Machine-learning estimates, not calculations

With surrogate r²SCAN+rVV10, we obtain for hexagonal BaAg5(0001) covered by CsCl-type YAg(111) a work of separation of 2.23 J/m².
With surrogate r²SCAN+rVV10, we obtain for P-3m1 PdTe2(0001) on C2/m BiSe2(10-1) (remark: this method failed a lab check: work of separation) a work of separation of 0.53 J/m².
Calculations on CuAu(101) on SrMoO3(110) (cubic perovskite structure) with surrogate r²SCAN+rVV10 (remark: this method has passed no lab check, and failed one on pairs that react) yield a work of separation of 1.25 J/m².
With surrogate r²SCAN+rVV10, we obtain for cubic ZrIr3(100) covered by cubic Sc3InN(100) a work of separation of 4.72 J/m².
With surrogate r²SCAN+rVV10, we obtain for body-centered cubic W(100) covered by tetragonal WB(112) a work of separation of 6.11 J/m².
Calculations on P6/mmm ScB2(0001) on I4/mmm Ba4Sb2O(001) with surrogate r²SCAN+rVV10 (remark: this method failed a lab check: work of separation) yield a work of separation of 1.4 J/m².
Calculations on bct In(101) covered by orthorhombic ScSi(010) with surrogate r²SCAN+rVV10 yield a work of separation of 1.53 J/m².
With surrogate r²SCAN+rVV10, we obtain for β-ThCl4(100) covered by hexagonal Co(0001) (remark: this method failed a lab check: work of separation) a work of separation of 0.3 J/m².
With surrogate r²SCAN+rVV10, we obtain for body-centered cubic Mo(110) covered by orthorhombic Nb3B4(001) a work of separation of 4.71 J/m².
With surrogate r²SCAN+rVV10, we obtain for hexagonal Dy(10-11) covered by tetragonal TiAl(101) a work of separation of 2.64 J/m².
Calculations on trigonal SnS2(0001) covered by β-Zr2N2S(0001) with surrogate r²SCAN+rVV10 yield a work of separation of 0.7 J/m².
Calculations on Fm-3m SrS(100) on I-42d MgGeAs2(110) with surrogate r²SCAN+rVV10 yield a work of separation of 0.51 J/m².